| compound | symmetry | case | theory | remark | result |
|---|---|---|---|---|---|
| AgHgTeCl | Pbam, No. 55 | - | ML-r²SCAN+rVV10 | - | average electron effective mass 0.3 m_0 |
| amorphous Si17As9Te12Se62 (at.%) | - | - | an ML model of a learned potential | - | ρ 3.8 g cm⁻³ |
| YGa6 on Si(110) | - | - | ML-r²SCAN with HSE06 band edges | this method failed a lab check | n-type Schottky barrier 0.5 eV |
| KLaSiTe4 | P2_1, No. 4 | - | ML-r²SCAN+rVV10 | - | average electron effective mass 0.8 m_0 |
| NaNiAlF6 | C2, No. 5 | - | ML-r²SCAN+U | - | average electron effective mass 38 m_0 |
| V2GeN | P63/mmc | neutral V vacancy, V-rich | ML-r²SCAN | - | E_form 1.6 eV |
| amorphous In2O3–TiO2 (62.6 mol% In2O3, 37.4 mol% TiO2) | - | - | ML-r²SCAN+rVV10 | a learned potential made the glass | Young's modulus E 109 GPa |
| Mg2OSe | P4/nmm, No. 129 | Se-site Ta | ML-r²SCAN with HSE06 band edges | further charges may be stable | acceptor level (0/-1) above Ev 2.5 eV |